Surrogate-model predictions

Within ML-estimated HSE06, a complex of a B_Sc substitution and a H_i interstitial in cubic Sc2O3 (Ia-3) is found to have a stabilization energy of the pair in B_Sc(0) + H_i(-1) → B_Sc–H_i(-1) of 1.3 eV.

Within ML-HSE06, In at a site normally held by Hf and the Cd-on-Hf substitution side by side in monoclinic HfO2 (remark: shallow levels aren't counted) is found to have a transition level above valence band (+1/0) of 0.29 eV.